crystal	space group	system	theory	remark	result
orthorhombic GaNd3Se6	Cmc21	(110) surface	ML-r²SCAN+rVV10	4f levels left out	E_vac − E_VBM 5.23 eV
monoclinic CaEu2SrNa3Sb2	Cm	-	ML-r²SCAN+rVV10	-	electron effective mass m* 0.39 m_e
glassy Ge30.2Ca9.5O41N19.3	-	-	ML-r²SCAN+rVV10	a learned potential made the glass	modulus of elasticity in tension 85 GPa
CoAl(110) on top of La2SiO5(−101)	-	-	ML-r²SCAN+rVV10 with HSE06 band edges	-	n-type SBH 2.70 eV
glassy Ti-Si-Pb-O (cation ratio Ti:Si:Pb = 67:17:16)	-	-	ML-r²SCAN	a learned potential made the glass	static dielectric constant ε0 22.2
trigonal Sc2LuP2	P-3m1	-	ML-r²SCAN+D4	-	predicted band gap 0.00 eV
glassy Si18.3Y15.7Nb3.4O51.4N11.3	-	-	ML-r²SCAN with HSE06's shift	a learned potential made the glass; this method failed a lab check	predicted optical band gap (Tauc) 4.04 eV
Sr3Ti on a-ZrO2, interfacial oxygen 4.5 nm⁻²	-	-	ML-r²SCAN	a learned potential made the glass; this method failed a lab check	effective workfunction Φ_eff 3.49 eV
NaScTe2	R-3m	(10-14) surface	ML-r²SCAN+rVV10	-	specific surface energy 0.42 J/m^2
α-Ga2O3(11-20) with a Hf2Ga3 overlayer	-	-	ML-r²SCAN	-	specific interfacial energy -1.75 J/m^2
cubic Nb3Sb2Te5	I-43m	Mn_Te	ML-r²SCAN with HSE06 band edges	further charges may be stable	charge-state transition level (0/-) referenced to the VBM 0.66 eV
Zn3HfSn2N6	Pmc21	-	ML-r²SCAN	-	bulk modulus 155 GPa
melt-quenched amorphous zirconium-zinc (88 at.% Zr and 12 at.% Zn)	-	-	ML-r²SCAN	a learned potential made the glass; the modulus is about 15% above a fully relaxed glass's	modulus of elasticity in tension 66 GPa
AgAlTe2	I-42d	-	ML-r²SCAN+rVV10	-	bulk modulus 50.4 GPa
monolayer SnSe on Cu(110)	-	-	ML-r²SCAN+rVV10 with HSE06 band edges	this method failed a lab check	n-type SBH 0.56 eV
NbIr3(110) on a Bi(0001) substrate	-	-	ML-r²SCAN+rVV10	this method failed a lab check	W_sep 2.78 J/m^2
Si(110) with a Hf2Pd overlayer, with S segregation	-	-	ML-r²SCAN	-	specific interfacial energy -0.04 J/m^2
orthorhombic CaZnOS (calcium zinc oxysulfide)	Cmc21	Ca_i	ML-DD-RSH-CAM	further charges may be stable	charge-state transition level (0/-) referenced to the VBM 4.60 eV
junction between KSb0.5Ta0.5O3 and PbHfO3 on LaScO3(001)	-	-	an ML model of a dielectric-dependent hybrid with spin–orbit coupling	this method failed a lab check	valence band lineup (KTa0.5Sb0.5O3 measured from PbHfO3) -1.17 eV
tetragonal MnCa3Te4	P4/mmm	(111) surface, from the bulk band edges	ML-HSE	-	E_vac − E_VBM 4.81 eV
Pna21 CdP2(110) on P63mc CdSe(10-10)	-	-	ML-r²SCAN+rVV10 with HSE06 band edges	-	valence band lineup (CdP2 measured from CdSe) 0.60 eV
amorphous Sc49Ge33Fe18 oxide	-	-	ML-r²SCAN with HSE06's shift	a learned potential made the glass; this method failed a lab check	predicted optical band gap (Tauc) 4.66 eV
SrCa30NiO32	P4/mmm	-	ML-HSE	-	predicted band gap 4.76 eV
triclinic GaLiK2H6	P1	Ga_i	ML-DD-RSH-CAM	further charges may be stable	charge-state transition level (0/-) referenced to the VBM 4.55 eV
CaSiO3	P21/m	-	ML-r²SCAN, quasi-harmonic to first order	-	r²SCAN orientation-averaged coefficient of linear thermal expansion at room temperature 8.0 ×10⁻⁶ K⁻¹
tetragonal TaAu2CuSe4	P-42m	H_i	an ML model of the study of a defect (r²SCAN+rVV10, against HSE06's band edges)	further charges may be stable	defect formation energy E_f (EF at midgap, most favorable chemical potentials) 1.79 eV
glassy gallium-germanium-tellurium (29 at.% Ga, 54 at.% Ge and 17 at.% Te)	-	-	ML-r²SCAN+rVV10	a learned potential made the glass	density 5.38 g/cc
Nd2(CN2)3	C2/m	-	ML-r²SCAN	-	rigidity modulus 36.8 GPa
monoclinic PbCdBr4	C2/m	-	ML-HSE	-	predicted band gap 3.55 eV
tetragonal ZnY6Nb6	I4/mmm	-	ML-r²SCAN	-	predicted band gap 0.00 eV
KCoC4O4	C2/c	-	ML-r²SCAN	-	predicted band gap 4.08 eV
orthorhombic Si3P4	Pnma	-	ML-HSE	-	heat of formation -0.14 eV/atom